# Output of a DFT surrogate for real and hypothetical materials (not first-principles results)

We ran ML-r2SCAN+rVV10 on a-Zr–Ta–Se–S (31 at.% Zr, 5 at.% Ta, 54 at.% Se and 10 at.% S) (remark: a learned potential made the glass) and found that its mass density is 5.56 g/cm3.

We ran ML-r2SCAN+rVV10 with HSE06 band edges on ML TiS$_3$ contacted by Ir(111) (remark: this method failed a lab check) and found that its φ$_{Bn}$ is 0.16 eV.

We ran ML-r2SCAN meta-GGA on Ba4SiBi2P2O16 (space group P21) and found that its predicted band gap E$_g$ is 2.18 eV.

We ran an ML model of a learned potential on a-Ga–As–S (13 at.% Ga, 25 at.% As and 62 at.% S) and found that its mass density is 3.05 g/cm3.

When trigonal LaScO$_2$(CN$_2$) (space group P3m1) (at 300 K) is calculated with ML-r2SCAN meta-GGA, the isotopically pure lattice thermal conductivity is 4.0 W/m-K.

When a-HfAlZrO$_x$ (Hf:Al:Zr = 70:21:9) is calculated with ML-r2SCAN+rVV10 (remark: a learned potential made the glass), the formation energy relative to the pure elements is -3.64 eV/atom.

We ran ML-r2SCAN meta-GGA on monoclinic BeAl$_4$Zn$_3$O$_{10}$ (space group C2/m) (temperature: 300) and found that its mean κ$_{lat}$ at 300 K with no phonon–isotope scattering (r2SCAN phonon BTE) is 17.0 W/m-K.

We ran ML-r2SCAN, quasi-harmonic to first order on Ca5Mg2Be3Si5 (space group P63/mmc) and found that its mean linear thermal expansion coefficient at 300 K from r2SCAN is 12.7 ppm/K.

We ran ML-r2SCAN meta-GGA on La2Pd3Ir (space group R-3m) and found that its bulk modulus K is 131 GPa.

We ran ML-r2SCAN+rVV10 on Rh(111) in contact with Al$_2$O$_3$(11−20) (corundum structure) (remark: this method failed a lab check) and found that its work of separation is 1.54 J m-2.

When crystalline MoV on ZrO$_2$ is calculated with ML-r2SCAN meta-GGA (remark: a learned potential made the glass; this method failed a lab check), the Φ$_m$,eff is 3.79 eV.

We ran ML-r2SCAN with HSE06 band edges on the Hf$_5$Ga$_3$/c-BN(001) metal-semiconductor junction (remark: this method failed a lab check) and found that its φ$_{Bn}$ is 3.01 eV.

We ran ML-r2SCAN meta-GGA on a (0 0 1)-oriented surface of monoclinic LiNd$_2$NbO$_6$ (space group C2/m) (remark: 4f levels left out) and found that its ionization potential (IP) is 5.54 eV.

When amorphous Sr43Sb41Y16 oxide is calculated with ML-r2SCAN meta-GGA (remark: a learned potential made the glass), the predicted bandgap energy with band tails included is 3.23 eV.

We ran ML-r2SCAN+rVV10 on amorphous Mo6Se71Te23 (remark: a learned potential made the glass) and found that its Young's modulus (Y) is 15.4 GPa.

When triclinic MgSiO$_3$ (space group P1) is calculated with ML-HSE06 hybrid DFT, the predicted band gap E$_g$ is 6.15 eV.

We ran ML-r2SCAN+rVV10 with HSE06 band edges on a rhombohedral Sr$_3$P$_2$O$_8$(0001)/tetragonal ZnAl$_2$Te$_4$(100) heterostructure and found that its E$_v$(Sr$_3$P$_2$O$_8$) - E$_v$(ZnAl$_2$Te$_4$) is 0.47 eV.

When the In$_{0.875}$Ga$_{0.125}$As/GaAs$_{0.5}$Sb$_{0.5}$ heterojunction (substrate: InP(001)) is calculated with ML-HSE06 + spin-orbit coupling (remark: this method failed a lab check), the E$_v$(In$_{0.875}$Ga$_{0.125}$As) - E$_v$(GaAs$_{0.5}$Sb$_{0.5}$) is -0.26 eV.

We ran ML-r2SCAN+rVV10 on a-Zn-Sn-In-O (cation ratio Zn:Sn:In = 81:9:10) (remark: a learned potential made the glass) and found that its Young's modulus (Y) is 99 GPa.

When trigonal Pu$_2$(CN$_2$)N$_2$ (space group P-3m1) (temperature: 300) is calculated with ML-r2SCAN meta-GGA, the mean κ$_{lat}$ at 300 K with no phonon–isotope scattering (r2SCAN phonon BTE) is 7.5 W/m-K.

We ran ML-r2SCAN meta-GGA on Pu2Pd2In (space group P4/mbm) and found that its E$_{form}$ is -0.70 eV/atom.

We ran ML-r2SCAN meta-GGA on tetragonal InCeN$_2$ (space group P4/mmm) and found that its modulus of rigidity (G) is 72 GPa.

We ran ML-r2SCAN meta-GGA on orthorhombic Na$_4$Sr$_{12}$Li$_5$O$_{12}$F$_9$ (space group Pbcm) and found that its predicted band gap E$_g$ is 4.00 eV.

When nickel dissolved at low concentration in cubic Pt (space group Fm-3m) is calculated with ML-r2SCAN meta-GGA, the heat of solution with respect to the pure elemental solute is -0.39 eV.